Learned estimates of DFT results for materials that may not exist (not first-principles results)

ML-r2SCAN+rVV10 gives CdCs4Te3 (P42/mnm, #136) a hole mass of 2.9 m_e.

ML-r²SCAN predicts that ScNa2IO6 (Pbam, #55) has a hole mass of 4 m_e.

ML-r2SCAN+rVV10 predicts that TiDy2Rb2S6 (C2/m, #12) has a hole mass of 0.7 m_e.

ML-r2SCAN+U+rVV10 gives VLi2Br4 (Cmmm, #65) a hole mass of 8 m_e.